a-B-La-O-N (cation ratio B:La = 60:40, N/(N+O) = 0.22) was studied in ML-r²SCAN+rVV10 (remark: a learned potential made the glass), where its Young's modulus equals 70 GPa.
a film of SrTiO3(100) on AlAs(100) was studied in ML-r²SCAN+rVV10 (remark: this method failed a lab check), where its work of separation equals 1.7 J/m².
Within ML-r²SCAN+rVV10, two-layer PbAs2Se4 (remark: this method failed a lab check) is found to have a work of separation of 0.32 J/m².
Within ML-r²SCAN+rVV10, H31C30ClO7 in No. 33 is found to have a hole mass of 15 m_e.
PbTi0.25Ge0.75O3/CaHfO3 on LaAl0.75Ga0.25O3(001) was studied in an ML model of a dielectric-dependent hybrid with spin–orbit coupling (remark: this method failed a lab check), where its hole barrier from the first layer into the second equals 1.2 eV.
Within ML-r²SCAN with HSE06's shift, amorphous In49Sn27Zn20W4 oxide (remark: a learned potential made the glass; this method failed a lab check) is found to have an estimated Tauc gap of 2.4 eV.
W2N in P-31m was studied in ML-r²SCAN, where its mean linear thermal expansion at 300 K equals 5 ppm/K.
Within ML-RPBE, a (131) slab of Ta2Y4N5 in No. 12 is found to have an adsorption energy of S by RPBE of -3.1 eV.